Estimates for ideal, clean interfaces

Within ML-r²SCAN+rVV10, a film of Bi₂TeO₆ (010) on CaHCl (001) is found to have a work of separation of 0.63 J/m².
Within ML-r²SCAN+rVV10, a film of SiC (110) (F-43m) on TaRuSb (110) is found to have a work of separation of 3.29 J/m².
a film of TiAl₃ (112) on AlNbO₄ (20-1) was studied in ML-r²SCAN+rVV10 (remark: this method failed a lab check: work of separation), where its work of separation equals 0.81 J/m².
a film of SrSn (001) on LaPd₃ (110) was studied in ML-r²SCAN+rVV10, where its work of separation equals 2.22 J/m².
a film of HoNiSb (110) on RuTe₂ (110) was studied in ML-r²SCAN+rVV10, where its work of separation equals 1.9 J/m².
a film of CaMg₂N₂ (0001) on AuBr (001) was studied in ML-r²SCAN+rVV10, where its work of separation equals 0.43 J/m².
P6/mmm HfB2(10-11) on Fd-3m MgCu2(111) was studied in ML-r²SCAN+rVV10, where its work of separation equals 3.3 J/m².
Within ML-r²SCAN+rVV10, a film of AlB2-type YSi₂ (10-11) on Nb (110) is found to have a work of separation of 3.44 J/m².